# A fitted model's guesses for known or invented materials (not simulated directly)

C<sub>12</sub>H<sub>25</sub>Br<sub>3</sub>CuN<sub>4</sub> [R3] was studied in ML-r²SCAN+rVV10, where its enthalpy of formation equals -0.20 eV per atom. One promethium and one samarium atom with their lattice sites swapped in PmSmSrZn [P4mm] (charge: 0) was studied in ML-r2SCAN meta-GGA, where its total energy change on exchanging the positions of two nearby atoms equals -0.10 eV. amorphous P13Sb5S82 was studied in ML-r²SCAN+rVV10 (remark: a learned potential made the glass), where its mass density (ρ) equals 2.25 g cm⁻³. Within ML-r²SCAN+rVV10 with HSE06 band edges, Fm-3m Pt(100) on P63mc BeO(10-10) (remark: this method failed a lab check) is found to have a Schottky barrier height for electrons of 5.58 eV. The point defect V<sub>N</sub> in Ga<sub>6</sub>InLa<sub>3</sub>N<sub>10</sub> [P3m1] (at the allowed chemical potentials that minimize its formation energy) was studied in ML-r²SCAN with HSE06 band edges (remark: further charges may be stable), where its formation energy ΔE<sub>f</sub> with the Fermi level at the center of the bandgap equals 0.03 eV. Within ML-HSE06 hybrid DFT, amorphous Mg49Si43Sc8 oxynitride with 12% N (remark: a learned potential made the glass) is found to have an estimated E<sub>g</sub> including tail states of 4.60 eV. Within ML-r²SCAN+rVV10, amorphous C71Si22H7 at 2.538 g/cm³ (remark: a learned potential made the glass) is found to have a ΔE<sub>f</sub> of 0.47 eV per atom. Within ML-r²SCAN with HSE06's shift, amorphous Hf85Zr10Ti3Sr2 oxide (remark: a learned potential made the glass; this method failed a lab check) is found to have an estimated Tauc band gap of 4.85 eV. Within ML-HSE06 hybrid DFT, P<sub>6</sub>Sb<sub>9</sub>Se<sub>30</sub>Sm<sub>5</sub> [P-1] (remark: 4f levels left out) is found to have an estimated VBM–CBM gap of 1.80 eV. In<sub>0.375</sub>Al<sub>0.4375</sub>Ga<sub>0.1875</sub>As/Al<sub>0.5</sub>Ga<sub>0.5</sub>As<sub>0.375</sub>Sb<sub>0.625</sub>, coherently strained to (001)-oriented InP was studied in ML-HSE06+SOC (remark: this method failed a lab check), where its valence band offset of In<sub>0.375</sub>Al<sub>0.4375</sub>Ga<sub>0.1875</sub>As with respect to Al<sub>0.5</sub>Ga<sub>0.5</sub>As<sub>0.375</sub>Sb<sub>0.625</sub> equals -0.53 eV. AgCsO<sub>3</sub>Sn<sub>2</sub> [R-3m] was studied in ML-r²SCAN+rVV10, where its m<sub>e</sub>* equals 0.48 mₑ. Cd0.125Zn0.875O/In0.0625Al0.625Ga0.3125N on In0.125Al0.875N(0001) was studied in ML-HSE06+SOC (remark: this method failed a lab check), where its valence band offset of Cd<sub>0.125</sub>Zn<sub>0.875</sub>O with respect to In<sub>0.0625</sub>Al<sub>0.625</sub>Ga<sub>0.3125</sub>N equals 0.55 eV. a KErS<sub>2</sub>(10-14) (R-3m)/BAsO<sub>4</sub>(100) (I-4) heterostructure was studied in ML-r²SCAN+rVV10 with HSE06 band edges (remark: 4f levels left out), where its valence band offset of KErS<sub>2</sub> with respect to BAsO<sub>4</sub> equals 5.40 eV. a Ba<sub>2</sub>PbO<sub>4</sub>(110) (I4/mmm)/NaCl(100) (Fm-3m) heterostructure was studied in ML-r²SCAN+rVV10 with HSE06 band edges, where its valence band offset of Ba<sub>2</sub>PbO<sub>4</sub> with respect to NaCl equals 1.21 eV. Within ML-r²SCAN+rVV10 with HSE06 band edges, monolayer MoSi2N4 on Sn(101) (remark: this method failed a lab check) is found to have a Schottky barrier height for electrons of 0.44 eV. Within an ML model of the study of adsorption in HSE06 (starting from r²SCAN's structures), the Ba<sub>3</sub>Lu<sub>2</sub>MoO<sub>9</sub>(01-13) surface [P-3m1] is found to have a HSE06 adsorption energy of OH of 0.50 eV. The point defect H<sub>i</sub> in HfO<sub>4</sub>Ti [I4<sub>1</sub>/a] (at the allowed chemical potentials that minimize its formation energy) was studied in ML-r²SCAN with HSE06 band edges (remark: further charges may be stable), where its formation energy ΔE<sub>f</sub> with the Fermi level at the center of the bandgap equals 0.66 eV. The neutral point defect V<sub>S</sub> in La<sub>2</sub>NiRuS<sub>6</sub> [P2<sub>1</sub>/c] (S-rich limit) was studied in ML-r2SCAN meta-GGA, where its defect formation enthalpy ΔH<sub>f</sub> equals 2.01 eV. C<sub>4</sub>MnN<sub>6</sub> [Pnma] was studied in ML-HSE06 hybrid DFT, where its ε<sub>inf</sub> equals 2.68. Within ML-r²SCANh, Mg<sub>6</sub>MnO<sub>8</sub>Sn [P-3m1] is found to have a static dielectric constant κ of 16.1. Within ML-r²SCAN with HSE06 band edges, the point defect N<sub>O</sub> in GaO<sub>4</sub>V [Cmcm] (remark: further charges may be stable) is found to have an ε(0/+) − E<sub>v</sub> of 1.05 eV. Within ML-r²SCAN+rVV10, amorphous As61Hf39 oxide (remark: a learned potential made the glass) is found to have a mass density (ρ) of 5.78 g cm⁻³. Within ML-r2SCAN meta-GGA, HfO<sub>2</sub> covered by crystalline Hf<sub>3</sub>TiC<sub>4</sub> (remark: a learned potential made the glass) is found to have an unrelaxed interfacial separation energy per unit area of 1.95 J/m2. The dilute limit of Cr doping in Sn [Cmce] was studied in ML-r²SCAN+rVV10, where its enthalpy of dissolution of the solute from its elemental form equals 1.35 eV. amorphous S78Bi22 oxide was studied in ML-r²SCAN+rVV10 (remark: a learned potential made the glass), where its Young modulus equals 43.9 GPa. F on Se's site in Sr3P2Se8 [P21/c] (in the growth that favours it most) was studied in ML-r²SCAN+rVV10 with HSE06 band edges (remark: further charges may be stable), where its formation energy ΔE<sub>f</sub> with the Fermi level at the center of the bandgap equals 1.45 eV. Within ML-HSE06+SOC, Zn<sub>0.4375</sub>Hg<sub>0.5625</sub>Te/Zn<sub>0.625</sub>Cd<sub>0.375</sub>S<sub>0.8125</sub>Se<sub>0.1875</sub>, coherently strained to (001)-oriented InAs (remark: this method failed a lab check) is found to have a conduction band offset of Zn<sub>0.625</sub>Cd<sub>0.375</sub>S<sub>0.8125</sub>Se<sub>0.1875</sub> with respect to Hg<sub>0.5625</sub>Zn<sub>0.4375</sub>Te of 0.05 eV. Within ML-r2SCAN meta-GGA, the GeTiZr(101) surface [Pnma] is found to have a workfunction of 3.67 eV. Within ML-HSE06 hybrid DFT, the point defect H<sub>i</sub> in Cu<sub>4</sub>P<sub>10</sub>Sn [R3m] (remark: further charges may be stable) is found to have an ε(0/+) − E<sub>v</sub> of 0.96 eV. Au(100) (Fm-3m)/La<sub>4</sub>O<sub>4</sub>Se<sub>3</sub>(100) (Amm2) was studied in ML-r²SCAN+rVV10 (remark: this method failed a lab check), where its W<sub>sep</sub> equals 0.95 J/m2. Within ML-r²SCAN+rVV10, Al<sub>3</sub>Sc(111) bonded to ReB<sub>2</sub>(10−10) (rhenium diboride type) (remark: this method failed a lab check) is found to have a W<sub>sep</sub> of 4.02 J/m2. The point defect V<sub>F</sub> in CaF<sub>6</sub>Sr<sub>2</sub> [I4/mmm] was studied in ML-HSE06 hybrid DFT (remark: further charges may be stable), where its ε(-/0) − E<sub>v</sub> equals 8.53 eV.